Machine-learning estimates, not calculations

Task: estimate the estimated r²SCAN+rVV10 result for orthorhombic InI(010) covered by ε-Cu15Si4(100) (remark: this method failed a lab check: work of separation).
Answer: work of separation 0.99 J/m²

Q: What does estimated r²SCAN+rVV10 give for palmierite-type Ba3V2O8(0001) covered by cubic ScPt3(111) (remark: this method failed a lab check: work of separation)?
A: The work of separation is 1.07 J/m².

Task: estimate the estimated r²SCAN+rVV10 result for cubic CeO2(111) covered by orthorhombic Hf3AlN(021) (remark: this method failed a lab check: work of separation).
Answer: work of separation 3.06 J/m²

Q: What does estimated r²SCAN+rVV10 give for cubic Ca(100) covered by fcc Cu(110)?
A: The work of separation is 2.28 J/m².

Task: estimate the estimated r²SCAN+rVV10 result for tetragonal CuBSe2(101) covered by orthorhombic Pd3B(001) (remark: this method failed a lab check: work of separation).
Answer: work of separation 1.61 J/m²

Task: estimate the estimated r²SCAN+rVV10 result for delafossite PtCoO2(0001) covered by hexagonal Ti(10-10).
Answer: work of separation 7.8 J/m²

Q: What does estimated r²SCAN+rVV10 give for orthorhombic Sc2S3(001) covered by cubic ScAl3(110) (remark: this method failed a lab check: work of separation)?
A: The work of separation is 1.21 J/m².

Q: What does estimated r²SCAN+rVV10 give for cubic ScF3(110) covered by bcc V(111) (remark: this method failed a lab check: work of separation)?
A: The work of separation is 1.29 J/m².

Q: What does estimated r²SCAN+rVV10 give for Pd(001)/Si-terminated La2SiO5(010) (X1 oxyorthosilicate structure) (remark: this method failed a lab check: a work of adhesion's change between two substrates)?
A: The work of separation is 0.98 J/m².

Task: estimate the estimated r²SCAN+rVV10 result for fcc Pt(111) covered by cubic Mo3Si(100).
Answer: work of separation 4.85 J/m²

Q: What does estimated r²SCAN+rVV10 give for orthorhombic PtGe2(110) covered by cubic TiIr3(111)?
A: The work of separation is 3.01 J/m².

Task: estimate the estimated r²SCAN+rVV10 result for orthorhombic AlInN2(100) [wurtzite (11-20)] covered by hexagonal MoS2(0001).
Answer: work of separation 0.46 J/m²

Task: estimate the estimated r²SCAN+rVV10 result for Im-3m Na(110) on P-3m1 PtTe2(0001).
Answer: work of separation 0.94 J/m²

Q: What does estimated r²SCAN+rVV10 give for AlB2-type YSi2(10-10) covered by cubic HoTl(100)?
A: The work of separation is 2.61 J/m².

Task: estimate the estimated r²SCAN+rVV10 result for trigonal CaCd2Sb2(0001) covered by tetragonal Na2HgO2(110).
Answer: work of separation 0.57 J/m²

Q: What does estimated r²SCAN+rVV10 give for R-3m Pt2Te3(0001) on P-3m1 MgO2H2(0001) (remark: this method failed a lab check: work of separation)?
A: The work of separation is 0.24 J/m².

Task: estimate the estimated r²SCAN+rVV10 result for orthorhombic Pd3Te2(110) covered by hexagonal NiSb(0001).
Answer: work of separation 2.62 J/m²

Q: What does estimated r²SCAN+rVV10 give for rhombohedral BaSnF6(11-20) covered by hexagonal Ru7B3(0001) (remark: this method failed a lab check: work of separation)?
A: The work of separation is 0.7 J/m².

Task: estimate the estimated r²SCAN+rVV10 result for orthorhombic TiGe2(001) covered by tetragonal Ta5Ge3(110).
Answer: work of separation 3.8 J/m²

Task: estimate the estimated r²SCAN+rVV10 result for Cr(110) on Zr-ended SrZrO3(010) (orthorhombic perovskite structure) (remark: this method failed a lab check: a work of adhesion's change between two substrates).
Answer: work of separation 1.74 J/m²

Q: What does estimated r²SCAN+rVV10 give for cubic C(100) covered by tetragonal ZrSiSe(001) (remark: this method failed a lab check: work of separation)?
A: The work of separation is 1.87 J/m².

Task: estimate the estimated r²SCAN+rVV10 result for tetragonal ZrS(001) covered by fcc Th(111).
Answer: work of separation 1.57 J/m²

Task: estimate the estimated r²SCAN+rVV10 result for Pb(111)/Li3PO4(110) (lithiophosphate structure) (remark: this method failed a lab check: a work of adhesion's change between two substrates).
Answer: work of separation 0.32 J/m²

Task: estimate the estimated r²SCAN+rVV10 result for NiAl(110)/MoN-terminated MoN(11−20) (δ-MoN structure) (remark: this method has passed no lab check, and failed one on pairs that react).
Answer: work of separation 2.8 J/m²